Estimates, from a fitted model

# ML-estimated lattice constant [Å]; ML-estimated thermal conductivity [W/m·K]; ML-estimated formation energy [eV/atom]
SiSb2 (space group P6/mmm) | 6.43 17.1 -0.02
Li₂Eu₁.₈K₀.₂Nb₃O₁₀ (space group No. 139) | 3.976 2.03 -3.00
Na₂ZnF₄ (space group No. 139) | 4.699 2.85 -2.87
LaGaPt2 (space group Fm-3m) | 5.165 15.8 -0.99
Na2Al2B2S7 (space group P-31c) | 8.39 1.96 -1.08
Ga₀.₉Sn₀.₁Pd (space group No. 198) | 6.83 24.4 -0.63
La₀.₇Ce₀.₃Sn₃ (space group No. 221) | 4.783 18.3 -0.62
Pd1.32Mn0.68Si (space group P-62m) | 7.52 10.4 -0.56
CsNi₂S₂ (space group No. 139) | 3.963 3.74 -0.75
CoAu (space group No. 194) | 3.020 43.3 0.10
Ca4In2Te2S5 (space group P4/mbm) | 8.54 1.05 -1.62
NaCrCdF₆ (space group No. 163) | 6.110 2.21 -2.83
Lu₁₂.₆₆PdCd₀.₃₄ (space group No. 194) | 9.69 9.9 -0.23
Nd₄YGe₄ (space group No. 92) | 8.46 1.16 -0.95
ZnC₂S₂(OI)₆ (space group No. 148) | 9.09 1.25 -0.71
TiNi₂P (space group No. 225) | 7.80 8.1 -0.87
SrLa₀.₄Gd₁.₆Cu₂O₆ (space group No. 139) | 3.852 2.96 -2.62
NaPrMo₃O₈ (space group No. 156) | 6.259 3.52 -2.43
SrCl₀.₂N₁.₈O₆ (space group No. 205) | 8.61 1.85 -1.11
EuBIr₃ (space group No. 221) | 4.353 10.6 -0.51
Ag7AsO6 (space group R3) | 8.85 0.99 -0.53
Sr2Pd2Bi (space group P4/mbm) | 7.69 24.3 -0.79
As₀.₀₃Ir₃O₀.₉₁P₀.₉₇ (space group No. 123) | 5.060 17.8 -0.53
Cs₂RbNiF₆ (space group No. 225) | 8.82 0.91 -2.66